Machine-learning estimates, not calculations

When zirconium at a silicon site beside a tin atom occupying a silicon site in β-Si3N4 is calculated with estimated HSE06, the energy lowering upon pairing, Sn_Si(-2) + Zr_Si(0) → Sn_Si–Zr_Si(-2) is 0.48 eV.

We ran ML-predicted HSE06 on Zn on the Al site beside C in place of one N atom in 2H-AlN and found that its binding energy evaluated at mid-gap is -0.61 eV.